Compound; Space group; Functional; Largest principal plasma frequency [eV]
AuAlSi₂; P4/nmm; ML-DFT-r2SCAN; 6.10
Tc₂FeNi; Cmm2; ML-DFT-r2SCAN; 4.69
La₃Pt₂Si₂; Immm; ML-DFT-r2SCAN; 3.18
SMg₂Bi₂; P3̄m1; ML-r²SCAN+rVV10; 5.84
Rh2CuGa4; C2/m; ML-DFT-r2SCAN; 5.80
Ho2HfAg; P21/m; ML-DFT-r2SCAN; 2.63
TaCo₂Ru; P4mm; ML-DFT-r2SCAN; 4.03
Ba₃Rh₂Ga₉; Immm; ML-DFT-r2SCAN; 3.45